Estimated by a model fitted to DFT

When Ti substituting for Si paired with a Zr_Si substitution in 4H-SiC is calculated with estimated HSE06, the association energy for Ti_Si(0) + Zr_Si(0) → Ti_Si–Zr_Si(0) is 0.12 eV.
When one Sr atom in place of a host Al atom next to K at an interstitial site in α-Al2O3 (space group R-3c) is calculated with ML-estimated HSE06 (remark: shallow levels aren't counted), the transition level above valence band (0/-2) is 7.96 eV.
When the F_O substitutional defect as a nearest neighbour of Cd on the Zr sublattice in monoclinic ZrO2 is calculated with surrogate HSE06 (remark: shallow levels aren't counted), the E_C − ε(+1/0) is 4.29 eV.
We ran ML-estimated HSE06 on the first-neighbour pair formed by As occupying one O site and the K_i defect in wurtzite ZnO (space group P63mc) (remark: shallow levels aren't counted) and found that its ε(+2/+1) above the valence band maximum is 0.54 eV.
When Co interstitial, q = 0 in SiGe (space group F-43m) (ordered zinc-blende) is calculated with ML-r2SCAN, the migration barrier is 0.4 eV.
When substitutional Ga on the As site directly beside Ca occupying one In site in In0.5Ga0.5As, with In and Ga in alternate (001) planes (the real alloy is mostly random) is calculated with ML-predicted HSE06 (remark: shallow levels aren't counted), the energy of the +1/0 transition above the valence band top is 0.09 eV.
We ran estimated HSE06 on the Ag-on-Hf substitution and the Ag-on-Hf substitution side by side in HfO2 (space group Pca21) (remark: shallow levels aren't counted) and found that its -1/-2 ionization level above the VBM is 1.05 eV.
When Be migration by the interstitial mechanism in LaAlO3 (space group R-3c) (rhombohedral, charge +2) is calculated with ML-predicted r2SCAN, the migration barrier is 1.43 eV.
We ran ML-estimated HSE06 on the 1NN complex of Ga occupying one Ge site with C occupying one O site in quartz-type GeO2 (remark: shallow levels aren't counted) and found that its +4/+3 thermodynamic level below the CBM is 4.31 eV.
We ran ML-HSE06 on the first-neighbour pair formed by the La_Si substitutional defect and Li at an interstitial site in orthorhombic Si2N2O (remark: shallow levels aren't counted) and found that its depth of the +1/0 level below the CBM is 5.65 eV.
We ran ML-predicted HSE06 on C in place of one O atom paired with Fe in place of one Ga atom in beta-Ga2O3 (space group C2/m) (remark: shallow levels aren't counted) and found that its +3/0 level, VBM-referenced is 2.5 eV.
We ran ML-HSE06 on the C_O substitutional defect and an extra Fe atom between lattice sites side by side in rutile SnO2 and found that its binding energy for all-neutral constituents is 2.29 eV.
We ran ML-predicted r2SCAN on molybdenum migration by the interstitial mechanism in GaN (space group P63mc) (wurtzite, charge 0) and found that its migration barrier is 1.69 eV.
When Cu on Sc's site next to Ga on Sc's site in bixbyite Sc2O3 is calculated with ML-HSE06, the energy lowering upon pairing, Cu_Sc(-2) + Ga_Sc(0) → Cu_Sc–Ga_Sc(-2) is 0.24 eV.
When diffusing Br interstitials carrying total charge -1 in SiO2 (space group P3221) (α-quartz) is calculated with ML-predicted r2SCAN, the rate-limiting migration barrier is 0.25 eV.
When a nearest-neighbor pair of substitutional Ga on the C sublattice and Cl substituting for C in cubic diamond (C) is calculated with ML-estimated HSE06 (remark: shallow levels aren't counted), the ε(0/-1) − E_V is 4.49 eV.
We ran surrogate HSE06 on the nearest-neighbour configuration of Zn on the Mg sublattice and the Be_Mg substitutional defect in MgO (space group Fm-3m) (remark: shallow levels aren't counted) and found that its +2/+1 thermodynamic level below the CBM is 6.42 eV.
We ran ML-estimated HSE06 on As on the Ga sublattice and Be on the Ga sublattice on neighbouring sites in zinc-blende GaAs (remark: shallow levels aren't counted) and found that its (+1/0) level measured from the valence band maximum is 0.71 eV.
We ran ML-estimated HSE06 on C substituting for O next to substitutional Sn on the Y site in cubic Y2O3 (remark: shallow levels aren't counted) and found that its transition level for 0/-1 relative to the VBM is 3.4 eV.
We ran ML-HSE06 on W substituting for In adjacent to the Hf-on-In substitution in bixbyite In2O3 and found that its E_B (neutral) is -0.53 eV.
When a nearest-neighbor pair of substitutional Te on the S sublattice and Re replacing a W atom in 2H-WS2 is calculated with estimated HSE06 (remark: shallow levels aren't counted), the transition level above valence band (0/-1) is 1.48 eV.
When the F_O-F_i pair in tetragonal SrTiO3 is calculated with ML-predicted HSE06, the binding energy (attraction positive) for F_O(+1) + F_i(+1) → F_O–F_i(+2) is 0.1 eV.
We ran surrogate HSE06 on a Ti_Al substitution beside Fe substituting for Al in wurtzite AlN and found that its charge-conserving binding energy for Fe_Al(0) + Ti_Al(+1) → Fe_Al–Ti_Al(+1) is 0.05 eV.
When mobile interstitial Sb carrying total charge +2 in CdTe (space group F-43m) (zinc-blende) is calculated with estimated HSE06, the long-range migration barrier is 0.74 eV.